Approximate values: calculated results with some random noise added.

When scandium sitting on aluminum or gallium sites where the Al$_{0.25}$Ga$_{0.75}$As layer meets the underlying GaAs(001) (sheet concentration of 0.78×10¹⁴ atoms/cm²) is treated with approximate r2SCAN, the E(solute at interface) − E(solute in bulk GaAs) is about 0.08 eV.
The lowest energy found at a separation of 4.57 Å relative to the nearest-neighbor pair (charge state +3) obtained with approximate r2SCAN for a pair made of an O vacancy and an Al dopant on a Zn site in zinc monoxide is -0.59 eV.
Evaluating the pairing energy (positive means attraction) for neutral pair from neutral constituents for a pair made of H in an interstitial position and a W dopant on a Mo site in 2H-molybdenum(IV) sulfide with approximate HSE06 gives 0.07 eV.
If you need the transition level ε(0/-) measured from the VBM for Sc on Hf's site next to interstitial Li in monoclinic HfO2 (P21/c) (remark: some electrons of Sc_Hf–Li_i(-1) may be the host's own), approximate PBE0 gives 6.70 eV.
